Output of a DFT surrogate for known or invented materials (not calculations)

With ML-r2SCAN with HSE06 band edges, we obtain for an In$_{\mathrm{Sn}}$ center in orthorhombic Zn$_{2}$SnO$_{4}$ in Imma, no. 74 (remark: further charges may be stable) a charge-state transition level (1+/0) referenced to the VBM of 0.27 eV.
Calculations on S on Hg's site in Sr2HgS3 in R3m with ML-HSE06 (remark: further charges may be stable) yield a charge-state transition level (1+/0) referenced to the VBM of 0.71 eV.
With ML-HSE06, we obtain for a H$_{\mathrm{i}}$ center in monoclinic CaV$_{2}$O$_{6}$ in C2/m, no. 12 (remark: further charges may be stable) a charge-state transition level (1+/0) referenced to the VBM of 2.51 eV.
Calculations on a Mn$_{\mathrm{Cu}}$ center in tetragonal Cu$_{2}$InAlTe$_{4}$ in I$\bar{4}$, no. 82 with ML-HSE06 (remark: further charges may be stable) yield a charge-state transition level (1+/0) referenced to the VBM of 1.44 eV.
With ML-HSE06, we obtain for a V$_{\mathrm{Pt}}$ center in orthorhombic PtO$_{2}$ in P2$_{1}$2$_{1}$2$_{1}$, no. 19 (remark: further charges may be stable) a charge-state transition level (1+/0) referenced to the VBM of 0.50 eV.
Calculations on a N$_{\mathrm{O}}$ center in cubic BaLaMgSbO$_{6}$ in F$\bar{4}$3m, no. 216 with ML-r2SCAN with HSE06 band edges (remark: further charges may be stable) yield a charge-state transition level (1+/0) referenced to the VBM of 1.37 eV.
Calculations on a V$_{\mathrm{Br}}$ center in rhombohedral NaLiSr$_{2}$Br$_{6}$ in R3, no. 146 with ML-HSE06 (remark: further charges may be stable) yield a charge-state transition level (1+/0) referenced to the VBM of 4.42 eV.
Calculations on a Th$_{\mathrm{Hg}}$ center in tetragonal Mg$_{2}$HgZnS$_{4}$ in I$\bar{4}$2m, no. 121 with ML-HSE06 (remark: further charges may be stable) yield a charge-state transition level (1+/0) referenced to the VBM of 2.54 eV.
With ML-r2SCAN with HSE06 band edges, we obtain for a Co$_{\mathrm{W}}$ center in monoclinic La$_{16}$Al$_{7}$GaW$_{8}$N$_{40}$ in Cm, no. 8 (remark: further charges may be stable) a charge-state transition level (1+/0) referenced to the VBM of 0.82 eV.
Calculations on a Te$_{\mathrm{Ga}}$ center in monoclinic ordered In$_{0.5}$Ga$_{0.5}$Te in P2/m, no. 10 with ML-HSE06 (remark: further charges may be stable) yield a charge-state transition level (1+/0) referenced to the VBM of 0.39 eV.
Calculations on a V$_{\mathrm{H}}$ center in cubic Cs$_{2}$B$_{12}$H$_{12}$ in Fm$\bar{3}$, no. 202 with ML-HSE06 (remark: further charges may be stable) yield a charge-state transition level (1+/0) referenced to the VBM of 3.03 eV.
Calculations on Si on Ga's site in CdGa4As4Se in R3m with ML-HSE06 (remark: further charges may be stable) yield a charge-state transition level (1+/0) referenced to the VBM of 1.13 eV.
With ML-PBE0, we obtain for a Si$_{\mathrm{Sn}}$ center in tetragonal SnO$_{2}$ in P4$_{2}$/mnm, no. 136 (remark: further charges may be stable) a charge-state transition level (1+/0) referenced to the VBM of 0.90 eV.
With ML-r2SCAN+rVV10 with HSE06 band edges, we obtain for In on S's site in KInS2 in R-3m (remark: further charges may be stable) a charge-state transition level (1+/0) referenced to the VBM of 2.11 eV.
Calculations on Sr on Mg's site in LaCuMg2Se4 in Cmcm with ML-HSE06 (remark: further charges may be stable) yield a charge-state transition level (1+/0) referenced to the VBM of 0.01 eV.
With ML-r2SCAN with HSE06 band edges, we obtain for Ca on Ir's site in K2Ca2IrO6 in C2/m (remark: further charges may be stable) a charge-state transition level (1+/0) referenced to the VBM of 0.85 eV.
Calculations on a S$_{\mathrm{Sn}}$ center in orthorhombic Ca$_{2}$Sn with ML-HSE06 (remark: further charges may be stable) yield a charge-state transition level (1+/0) referenced to the VBM of 0.33 eV.
With ML-HSE06, we obtain for a F$_{\mathrm{S}}$ center in monoclinic LaCuTeS in P2$_{1}$/c, no. 14 (remark: further charges may be stable) a charge-state transition level (1+/0) referenced to the VBM of 1.05 eV.
Calculations on a Se$_{\mathrm{N}}$ center in monoclinic ordered Sc$_{0.25}$Al$_{0.75}$N in Cm, no. 8 with ML-HSE06 (remark: further charges may be stable) yield a charge-state transition level (1+/0) referenced to the VBM of 4.21 eV.
With ML-HSE06, we obtain for Sr on Ag's site in BaAgScSe3 in P21/m (remark: further charges may be stable) a charge-state transition level (1+/0) referenced to the VBM of 1.42 eV.
Calculations on a H$_{\mathrm{i}}$ center in orthorhombic AgInS$_{2}$ with ML-r2SCAN with HSE06 band edges (remark: further charges may be stable) yield a charge-state transition level (1+/0) referenced to the VBM of 1.58 eV.
With ML-r2SCAN with HSE06 band edges, we obtain for a F$_{\mathrm{O}}$ center in tetragonal AlTaO$_{4}$ in I4$_{1}$md, no. 109 (remark: further charges may be stable) a charge-state transition level (1+/0) referenced to the VBM of 3.68 eV.
Calculations on a Se$_{\mathrm{Mn}}$ center in tetragonal Mn$_{2}$HfSe$_{4}$ in P4$_{1}$22, no. 91 with ML-r2SCAN+rVV10 with HSE06 band edges (remark: further charges may be stable) yield a charge-state transition level (1+/0) referenced to the VBM of 0.34 eV.
Calculations on an O$_{\mathrm{P}}$ center in rhombohedral Cu$_{4}$SnP$_{10}$ in R3m, no. 160 with ML-DD-RSH-CAM (remark: further charges may be stable) yield a charge-state transition level (1+/0) referenced to the VBM of 0.94 eV.
Calculations on an As$_{\mathrm{Ga}}$ center in cubic GaAs in F$\bar{4}$3m, no. 216 with ML-r2SCAN with HSE06 band edges (remark: further charges may be stable) yield a charge-state transition level (1+/0) referenced to the VBM of 0.78 eV.
Calculations on a F$_{\mathrm{Te}}$ center in orthorhombic SrY$_{2}$Te$_{4}$ in Pnma, no. 62 with ML-r2SCAN with HSE06 band edges (remark: further charges may be stable) yield a charge-state transition level (1+/0) referenced to the VBM of 1.39 eV.
Calculations on O on F's site in Ba3Al2F12 in Pnnm with ML-HSE06 (remark: further charges may be stable) yield a charge-state transition level (1+/0) referenced to the VBM of 1.34 eV.
With ML-r2SCAN with HSE06 band edges, we obtain for Al on Mg's site in Mg5CdS6 in C2/m (remark: further charges may be stable) a charge-state transition level (1+/0) referenced to the VBM of 3.01 eV.
With ML-r2SCAN with HSE06 band edges, we obtain for Cs on Ge's site in Cs2Ge4O9 in P212121 (remark: further charges may be stable) a charge-state transition level (1+/0) referenced to the VBM of 1.56 eV.
Calculations on a Zr$_{\mathrm{Bi}}$ center in rhombohedral Bi$_{2}$Te$_{3}$ in R$\bar{3}$m, no. 166 with ML-HSE06 (remark: further charges may be stable) yield a charge-state transition level (1+/0) referenced to the VBM of 0.80 eV.
With ML-r2SCAN with HSE06 band edges, we obtain for a Ti$_{\mathrm{La}}$ center in cubic La$_{12}$TiO$_{20}$ in I23, no. 197 (remark: further charges may be stable) a charge-state transition level (1+/0) referenced to the VBM of 3.87 eV.
With ML-r2SCAN+rVV10 with HSE06 band edges, we obtain for O on As's site in CdInAsS in R3m (remark: further charges may be stable) a charge-state transition level (1+/0) referenced to the VBM of 0.89 eV.